Estimates, from a fitted model

Columns: ML-estimated elastic constant C11 [gigapascals]; ML-estimated formation enthalpy [eV/atom]; ML-estimated characteristic Debye temperature [K]; ML-estimated melting point [K]; ML-estimated thermal conductivity [W/(m K)]
Nd0.81Gd0.19: 56 -0.05 159 1245 8.7
Im-3 CeRu4Se12: 162 -0.67 289 1392 2.61
Hf0.2Ti0.8N0.98: 588 -1.83 701 3115 44.6
Lu2Nb6Cd7S25: 88 -1.05 264 1308 0.82
Re0.46Rh0.54: 581 -0.19 466 2549 69
Mn3Al2Ru3O12: 285 -2.02 524 1630 4.35
VNiS: 212 -0.72 406 1478 3.56
ErMo2: 215 -0.01 271 2091 24.0